Estimates from a network trained on simulations for possibly hypothetical materials.

We ran ML-DFT-r2SCAN on Sc3Cu6Ag2PdAu2 (space group #25) and found that its plasma frequency is 4.35 eV.
We ran ML-DFT-r2SCAN on Cu5P3 (space group #157) and found that its plasma energy in r2SCAN is 4.46 eV.
We ran ML-DFT-r2SCAN on BaMg2ZrScAg3 (space group Cmcm) and found that its plasma frequency is 2.70 eV.
We ran ML-DFT-r2SCAN on CaSc4Pd5 (space group #123) and found that its plasma frequency is 5.27 eV.
When SrPrGa2Pd2Rh (space group #6) is calculated with ML-DFT-r2SCAN, the plasma frequency is 3.69 eV.
We ran ML-DFT-r2SCAN on BaNiAs (space group #187) and found that its plasma frequency is 3.95 eV.
When Ca3Cu2Ga3 (space group #63) is calculated with ML-DFT-r2SCAN, the plasma frequency is 3.55 eV.
We ran ML-DFT-r2SCAN on Sr4Si3GePd16 (space group Cm) and found that its plasma frequency is 3.11 eV.
We ran ML-DFT-r2SCAN on Y2TiZn4Al3 (space group #115) and found that its plasma frequency is 2.99 eV.
When Cu4P3 (space group C2/m) is calculated with ML-DFT-r2SCAN, the plasma frequency is 4.69 eV.
We ran ML-DFT-r2SCAN on Cr2AgGe2 (space group #127) and found that its plasma frequency is 2.41 eV.
We ran ML-DFT-r2SCAN on Y12ZrTi3In6Ir2 (space group #129) and found that its plasma frequency is 1.80 eV.